Predictions of a model fitted to DFT for real and hypothetical materials (not calculations):

Q: What does ML-r2SCAN+rVV10 give for non-crystalline Sn–Al–O–N (24.2 at.% Sn, 15.5 at.% Al, 38 at.% O and 22.3 at.% N) (remark: a learned potential made the glass)?
A: The energy of formation from the elements is -1.6 eV per atom.

Task: estimate the ML-r2SCAN+rVV10 result for amorphous Ni88Ge12 oxide (remark: a learned potential made the glass).
Answer: energy of formation from the elements -1.5 eV per atom